These calculated values have been blurred a little, so none is exact.

The barrier to long-range migration in three dimensions obtained with approximate HSE for Ga migration by the interstitial mechanism in ZnS (F-43m, zinc-blende, charge +3) is 2.01 eV.
The approximate r²SCAN result for the barrier to long-range migration in three dimensions of diffusion of interstitial Cr in gallium(III) arsenide (+1 charge state, unpaired electrons: 5) is 0.59 eV.
Approximate HSE puts the barrier to long-range migration in three dimensions for diffusion of interstitial Ta in 3C-silicon carbide (+4 charge state, unpaired electrons: 1) at 2.41 eV.
We report the approximate r²SCAN migration energy barrier Em parallel to the (0 0 1) plane for diffusion of interstitial Sn in bulk 2H-tungsten diselenide (+2 charge state) (remark: r2SCAN's barrier changed by -0.26 eV from the smaller supercell to the larger, so it may not be converged in the cell's size) as 1.20 eV.
According to approximate r²SCAN, the migration energy barrier Em parallel to the (0 0 1) plane for Pd migration by the vacancy mechanism in TaN (P-6m2, WC-type, on Ta's site, paired with a vacancy of Ta) equals 2.6 eV.
Approximate r²SCAN puts the migration energy barrier Em parallel to the (0 0 1) plane for diffusion of interstitial C in rhombohedral yttrium oxyfluoride (+4 charge state) (remark: In r2SCAN a form with the displaced host atom further from the guest, or the host further rearranged, lies up to 0.2 eV below the lowest compact form; In r2SCAN the search met a form with two or more host atoms on other elements' sites, 1.8 eV under the path's top) at 1.9 eV.
The [1 0 0] migration barrier for diffusion of interstitial P in polar orthorhombic hafnia (-1 charge state), according to approximate HSE, is 0.72 eV.
If approximate HSE is used for diffusion of interstitial W in tetragonal STO (+6 charge state) (remark: In r2SCAN a form with the displaced host atom further from the guest, or the host further rearranged, lies up to 0.1 eV below the lowest compact form), the resulting barrier to long-range migration in three dimensions is 3.70 eV.
Approximate r²SCAN puts the barrier to long-range migration in three dimensions for diffusion of interstitial N in wurtzite beryllia (-3 charge state) at 3.0 eV.
At the approximate r²SCAN level, the barrier to long-range migration in three dimensions for diffusion of interstitial Sb in garnet Y3Al5O12 (-1 charge state) (remark: In r2SCAN a form with the displaced host atom further from the guest, or the host further rearranged, lies up to 0.4 eV below the lowest compact form; The lowest form's or the saddle's largest moves, in the smaller cell and then in HSE06, add up to over 0.8 Å, so HSE06's value is less sure) is about 0.7 eV.
Density functional theory with approximate r²SCAN puts the migration energy barrier Em parallel to the (0 0 1) plane for diffusion of interstitial K in bulk 2H-tungsten disulphide (+1 charge state) (remark: r2SCAN's barrier changed by -0.36 eV from the smaller supercell to the larger, so it may not be converged in the cell's size) at about 1.30 eV.
With the approximate HSE functional, the barrier to long-range migration in three dimensions for Mg migration by the interstitial mechanism in SiGe (F-43m, ordered zinc-blende, charge +2) works out to 1.2 eV.
Based on approximate r²SCAN, the [0 1 0] migration barrier for B migration by the interstitial mechanism in HfSiO4 (I41/amd, zircon-type, charge -1) is estimated at about 0.81 eV.
As for diffusion of interstitial In in gallium(III) nitride (+3 charge state) (remark: In r2SCAN a form with the displaced host atom further from the guest, or the host further rearranged, lies up to 0.3 eV below the lowest compact form), the migration energy barrier Em parallel to the (0 0 1) plane with approximate HSE comes out at 1.17 eV.
